Compound; Space group; Theory; Remark; Result
KNbO3/SrZrO3 on SrHf0.75Sn0.25O3(001); -; an ML model of a dielectric-dependent hybrid+SOC; this method failed a lab check; electron barrier from the first layer into the second 2.50 eV
Na(AsF6)F (011); No. 62; ML-r²SCAN+rVV10; -; ionization energy 10.03 eV